ML-r²SCAN+rVV10 with HSE06 band edges gives Pd(001)/4H-structured SiC(10−10) an electron barrier of 1.95 eV.

ML-r²SCAN+rVV10 with HSE06 band edges predicts that V(110) on SrO(110) (rock salt structure) has an electron barrier of 0.50 eV.

ML-r²SCAN+rVV10 with HSE06 band edges predicts that Ir(111)/GaN(10−10) has an electron barrier of 1.67 eV.

ML-r²SCAN+rVV10 with HSE06 band edges predicts that Sn(100)/MgSiN2(100) has an electron barrier of 3.16 eV.